Estimated by a model fitted to DFT

compound; symmetry; system; method; result
diamond cubic Si; Fd-3m; interstitial Cr next to interstitial Cr; ML-HSE06; binding energy (positive if they attract) (Cr_i(0) + Cr_i(0) → Cr_i–Cr_i(0)) 0.98 eV
HfO₂ (hafnium(IV) oxide); #29; N_O-Coᵢ pair; ML-estimated HSE06; binding energy (positive if they attract) (N_O(-1) + Co_i(-3) → N_O–Co_i(-4)) -0.02 eV